# Machine-learning estimates (not first-principles results)

At the ML-HSE06 level, a nitrogen atom occupying an oxygen lattice site in Pa$_{2}$GeO$_{6}$ [P2$_{1}$/m] (remark: further charges may be stable) shows an acceptor level (0/-1) above E$_{v}$ of 0.7 eV.
At the ML-r2SCAN with HSE06 band edges level, a potassium atom occupying a barium lattice site in BaZn$_{2}$(SbO$_{4}$)$_{2}$ [P2$_{1}$/c] (remark: further charges may be stable) shows an acceptor level (0/-1) above E$_{v}$ of 1.2 eV.
According to ML-r2SCAN with HSE06 band edges, a fluorine atom occupying an oxygen lattice site in BaB$_{2}$O$_{6}$ [P3$_{2}$21] (remark: further charges may be stable) has an acceptor level (0/-1) above E$_{v}$ of 2.2 eV.
According to ML-DD-RSH-CAM, K on Gd's site in Gd4Cr4SiMoO23 [Imm2] (remark: further charges may be stable) has an acceptor level (0/-1) above E$_{v}$ of 2.2 eV.
According to ML-HSE06, a vacant tellurium site in Cu$_{3}$NbTe$_{4}$ [P$\bar{4}$3m] (remark: further charges may be stable) has an acceptor level (0/-1) above E$_{v}$ of 1.4 eV.
According to ML-HSE06, an aluminum-on-phosphorus antisite defect in LiCdAlP$_{2}$ [P$\bar{4}$m2] (remark: further charges may be stable) has an acceptor level (0/-1) above E$_{v}$ of 1.0 eV.
At the ML-HSE06 level, Ga on Sn's site in MgCd14Ga16SnP16S16 [P-1] (remark: further charges may be stable) shows an acceptor level (0/-1) above E$_{v}$ of 0.8 eV.
According to ML-r2SCAN+rVV10 with HSE06 band edges, a vacant arsenic site in CdLuAsO [R3m] (remark: further charges may be stable) has an acceptor level (0/-1) above E$_{v}$ of 0.6 eV.
At the ML-HSE06 level, an arsenic atom occupying a tellurium lattice site in AgZnAlTe$_{3}$ [Cm] (remark: further charges may be stable) shows an acceptor level (0/-1) above E$_{v}$ of 0.1 eV.
At the ML-HSE06 level, a carbon atom occupying an arsenic lattice site in LaZnAsO [P4/nmm] (remark: further charges may be stable) shows an acceptor level (0/-1) above E$_{v}$ of 0.3 eV.
At the ML-HSE06 level, an aluminum atom occupying a carbon lattice site in SiC [P3m1] (remark: further charges may be stable) shows an acceptor level (0/-1) above E$_{v}$ of 2.0 eV.
At the ML-r2SCAN with HSE06 band edges level, a lithium atom occupying a magnesium lattice site in Mg$_{4}$ZnO$_{5}$ [C2/m] (remark: further charges may be stable) shows an acceptor level (0/-1) above E$_{v}$ of 1.0 eV.
According to ML-DD-RSH-CAM, hydrogen in an interstitial position in K$_{3}$NbSe$_{4}$ [Pnma] (remark: further charges may be stable) has an acceptor level (0/-1) above E$_{v}$ of 2.4 eV.
At the ML-HSE06 level, a zinc atom occupying an arsenic lattice site in CaMg$_{2}$As$_{2}$ [P$\bar{3}$m1] (remark: further charges may be stable) shows an acceptor level (0/-1) above E$_{v}$ of 1.2 eV.
According to ML-HSE06, a nitrogen self-interstitial in YInN$_{2}$ [Pmma] (remark: further charges may be stable) has an acceptor level (0/-1) above E$_{v}$ of 1.3 eV.
At the ML-DD-RSH-CAM level, Si on Sb's site in LaSbO4 [P21/c] (remark: further charges may be stable) shows an acceptor level (0/-1) above E$_{v}$ of 2.7 eV.